1. Be$_7$N$_6$Si(100) slab in Pmm2, from the bulk band edges: ML-DFT-r2SCAN VBM depth below vacuum 5.57 eV
2. K$_3$LiO$_7$P$_2$(001) slab in C222$_1$, from the bulk band edges: ML-DFT-r2SCAN VBM depth below vacuum 5.53 eV
3. BaZrSiO5 in C2/c, (110) surface, from the bulk band edges: ML-DFT-r2SCAN VBM depth below vacuum 6.69 eV
4. Tb3Si2O8I in C2/c, (001) surface, from the bulk band edges: ML-DFT-r2SCAN (remark: 4f levels left out) VBM depth below vacuum 6.75 eV
5. Sr3AsP in Pnma, (121) surface, from the bulk band edges: ML-DFT-HSE06 VBM depth below vacuum 2.86 eV
6. O$_6$Ta$_2$Zn(201) slab in C2/m, from the bulk band edges: ML-DFT-r2SCAN VBM depth below vacuum 8.12 eV
7. Ba$_2$CaO$_6$W(010) slab in P2$_1$/c, from the bulk band edges: ML-DFT-HSE06 VBM depth below vacuum 6.93 eV
8. C$_6$H$_{10}$O$_3$(113) slab in P$\bar{1}$, from the bulk band edges: ML-DFT-HSE06 VBM depth below vacuum 7.07 eV
9. Si2C in P42/ncm, (111) surface, from the bulk band edges: ML-DFT-HSE06 VBM depth below vacuum 5.24 eV
10. LaPtNbO6 in P21/c, (12-1) surface, from the bulk band edges: ML-DFT-r2SCAN VBM depth below vacuum 6.10 eV
11. SnF2 in P42/mnm, (110) surface, from the bulk band edges: ML-DFT-HSE06 VBM depth below vacuum 6.13 eV
12. CsO$_8$S$_2$V(114) slab in I4/mmm, from the bulk band edges: ML-r²SCAN+U VBM depth below vacuum 6.46 eV
13. Sr2MgSi2O7 in P-421m, (211) surface, from the bulk band edges: ML-DFT-HSE06 VBM depth below vacuum 7.59 eV
14. O$_{10}$Ra$_4$Ti$_3$(010) slab in Cmce, from the bulk band edges: ML-DFT-r2SCAN VBM depth below vacuum 3.59 eV
15. LuB3O6 in C2/c, (20-1) surface, from the bulk band edges: ML-DFT-r2SCAN VBM depth below vacuum 7.87 eV
16. O$_{14}$Rh$_3$Si$_2$Sr$_3$Ta(10$\bar{1}$0) slab in P321, from the bulk band edges: ML-DFT-HSE06 VBM depth below vacuum 6.53 eV